Estimated by a model fitted to DFT

## perovskite GdGaO3 (100)/orthorhombic LaCrO3 (001) junction
ML-predicted r²SCAN+rVV10 results
interfacial work of separation: 3.22 J m⁻²

## V(110) on Sc-terminated ScB$_2$(0001) (aluminium diboride type)
ML-predicted r²SCAN+rVV10 results
remark: this method has passed no lab check, and failed one on pairs that react
interfacial work of separation: 3.6 J m⁻²

## hexagonal Yb$_3$Si$_5$(10$\bar{1}$1) with a cubic V$_3$Ge(110) overlayer
ML-predicted r²SCAN+rVV10 results
interfacial work of separation: 4.32 J m⁻²

## Pm-3m YPd3(100) on P63/mmc NiSb(10-11)
ML-predicted r²SCAN+rVV10 results
interfacial work of separation: 2.96 J m⁻²

## post-perovskite CaPtO$_3$(110) with a cubic YbHg(110) overlayer
ML-predicted r²SCAN+rVV10 results
remark: this method failed a lab check: work of separation
interfacial work of separation: 4.08 J m⁻²

## Fm-3m Li2S(110) on I4mm Pb2ZrTiO6(110) [perovskite (100)]
ML-predicted r²SCAN+rVV10 results
interfacial work of separation: 0.9 J m⁻²

## Ibam Ba2ZnBi2(010) on Cmcm CsCuO(100)
ML-predicted r²SCAN+rVV10 results
interfacial work of separation: 0.53 J m⁻²

## Pb(001) on SiO$_2$(0001) (quartz structure)
ML-predicted r²SCAN+rVV10 results
remark: this method failed a lab check: a work of adhesion's change between two substrates
interfacial work of separation: 0.27 J m⁻²

## Fm-3m ZrC(100) on R-3 Mo3Te4(10-11)
ML-predicted r²SCAN+rVV10 results
interfacial work of separation: 0.83 J m⁻²

## Zn(0001) on PbWO4(101) (scheelite structure)
ML-predicted r²SCAN+rVV10 results
remark: this method failed a lab check: a work of adhesion's change between two substrates
interfacial work of separation: 0.45 J m⁻²

## R-3m Y2C(10-14) on Pm-3m TbMg(100)
ML-predicted r²SCAN+rVV10 results
interfacial work of separation: 2.07 J m⁻²

## I4/mmm Y2BiO2(103) on Pnma Sn2S3(001)
ML-predicted r²SCAN+rVV10 results
remark: this method failed a lab check: work of separation
interfacial work of separation: 0.9 J m⁻²